Machine-learning estimates for real and hypothetical materials (not simulated directly).

an ML model of a dielectric-dependent hybrid with spin–orbit coupling run on β-(Al0.75Ga0.25)2O3/β-Ga2O3 heterojunction on β-Al1.25Ga0.75O3(010) (remark: this method failed a lab check) finished: valence band step from β-Ga2O3 to β-Al1.5Ga0.5O3 = -0.14 eV
ML-HSE06 run on Si15H14O7 (space group P2_1) finished: predicted band-gap energy = 3.34 eV
ML-r²SCAN run on ScGa3 (space group Pm-3m) finished: room-temperature resistivity = 12.3 μΩ·cm
ML-r²SCAN run on YScZr2N4 (space group R-3m), (0001) surface finished: workfunction = 3.53 eV
an ML model of a dielectric-dependent hybrid with spin–orbit coupling run on Ba0.5Pb0.5HfO3/SrZr0.75Sn0.25O3 heterojunction on LaAl0.25Sc0.75O3(001) (remark: this method failed a lab check) finished: valence band step from SrZr0.75Sn0.25O3 to Ba0.5Pb0.5HfO3 = 1.06 eV
ML-r²SCAN run on TlGaTeO6 (space group P-31c) finished: K_0 = 152 GPa
ML-HSE06 run on GaZnSbO6 (space group P42nm) finished: high-frequency dielectric constant ε_∞ = 4.98
an ML model of the study of adsorption in HSE06+D4 (starting from r2SCAN's structures) run on MnCu6Zn2 (space group P4/mmm), (110) surface finished: ΔE_ads of H (HSE06-D4) = -0.41 eV
ML-r2SCAN+rVV10 run on MoCoNi6 (space group Amm2), (031) face finished: workfunction = 4.98 eV
ML-r2SCAN+rVV10 run on Rb5YTe6 (space group C2/m) finished: K_0 = 18.8 GPa
ML-r2SCAN+rVV10 run on K2Sn2O3 (space group R-3m), (0001) face finished: ionization potential (IP) = 2.81 eV
ML-r2SCAN+rVV10 run on (HfO2)0.73(TeO2)0.15(ZrO2)0.12 glass (remark: a learned potential made the glass) finished: Young modulus = 124 GPa